# A fitted model's guesses for real and hypothetical materials (not calculations)

ML-r²SCAN run on ZnAu2F8 (space group R-3) finished: C13 = 26 GPa
ML-r²SCAN run on orthorhombic Rh2PdP (space group Amm2, no. 38) finished: C13 = 173 GPa
ML-r²SCAN run on Ag2V4Se11 (space group C2/m) finished: C13 = 26 GPa
ML-r²SCAN run on tetragonal Cr3Al2Sn (space group P4/mmm, no. 123) finished: C13 = 53 GPa